Estimates for ideal, clean interfaces

crystal & theory & remark & W_sep [J/m^2] \\
\hline
Li₂Te(111) grown on SiGe(110) & ML-r2SCAN+rVV10 & - & 0.47 \\
ThNi₂(101̄1) grown on Cs₂S(001) & ML-r2SCAN+rVV10 & this method failed a lab check: work of separation & 0.81 \\
HoHg(110) grown on Cd(0001) & ML-r2SCAN+rVV10 & - & 1.6 \\
TiTc(110) grown on SrPd₅(101̄0) & ML-r2SCAN+rVV10 & - & 4.33 \\
Fm-3m Co2MnGa(110) on Pnma Cr3C2(001) & ML-r2SCAN+rVV10 & - & 4.6 \\
Fm-3m BaF2(111) on F-43m ZnTe(111)A & ML-r2SCAN+rVV10 & - & 0.5 \\
Co(0001)–aluminium diboride-type MgB₂(101̄1) interface & ML-r2SCAN+rVV10 & this method has passed no lab check, and failed one on pairs that react & 3.96 \\
Ti₅Te₄(100) grown on NiSi(111) & ML-r2SCAN+rVV10 & - & 1.26 \\
Ir(111)–TaN-ended TaN(0001) (ε-TaN type) interface & ML-r2SCAN+rVV10 & this method has passed no lab check, and failed one on pairs that react & 3.09 \\
P63/mcm Y5Si3(10-10) on P-6m2 NbN(10-12) & ML-r2SCAN+rVV10 & - & 3.7 \\
Li₂CN₂(101) grown on AgYTe₂(100) & ML-r2SCAN+rVV10 & - & 0.29 \\
ScPt₃(100) grown on trigonal La₂O₃(0001) & ML-r2SCAN+rVV10 & this method failed a lab check: work of separation & 1.48 \\
F-43m BP(111)A on F-43m GaN(111)A & ML-r2SCAN+rVV10 & - & 4.25 \\
ScGe₂(021) grown on ZnSe(110) & ML-r2SCAN+rVV10 & this method failed a lab check: work of separation & 1.01 \\
C2/m CuAl(11-2) on P63/m Nb3Se4(10-10) & ML-r2SCAN+rVV10 & - & 1.74 \\
Mg(0001) grown on IrSi(010) & ML-r2SCAN+rVV10 & - & 2.93 \\